Approximate values from a learned model for real and hypothetical materials

When orthorhombic yttrium indium oxide(1 2 0) surface is calculated with ML-DFT (PBEsol), the γ_surf is 1.37 J/m². When a (1 0 0) slab of CaTiO3 (calcium titanate) (Pm-3m) is calculated with ML-r2SCAN+rVV10, the γ_surf is 1.36 J/m². When Hf2MgAl5(0 1 0) surface (Pbam) is calculated with ML-DFT (r2SCAN), the γ_surf is 1.57 J/m². When Pd4Pt2Zn(4 0 -1) surface (C2/m) is calculated with ML-DFT (r2SCAN), the γ_surf is 1.63 J/m². We ran ML-DFT (r2SCAN) on the (110) surface of InTi2S4 (Fd-3m) and found that its γ_surf is 0.59 J/m². We ran ML-DFT (r2SCAN) on Zr4Ta3Mo3Re2(1 1 0) surface (C2/m) and found that its γ_surf is 2.78 J/m². We ran ML-DFT (r2SCAN) on Li2ZnC7(0 1 0) surface (Cmmm) and found that its γ_surf is 0.20 J/m². We ran ML-DFT (r2SCAN) on the (011) surface of SrAu2Cd5 (Immm) and found that its γ_surf is 0.68 J/m². We ran ML-DFT (r2SCAN) on Mg2ZnGa(2 1 1) surface (I4/mcm) and found that its γ_surf is 0.75 J/m². When the (10-1) surface of Rb2PrSbSe4 (P21/m) is calculated with ML-r2SCAN+rVV10, the γ_surf is 0.32 J/m². When Nd4PTe3(1 0 0) surface (I-43m) is calculated with ML-r2SCAN+rVV10, the γ_surf is 0.63 J/m². When Mg4Y5In3S16(0 0 1) surface (P1) is calculated with ML-r2SCAN+rVV10, the γ_surf is 0.76 J/m².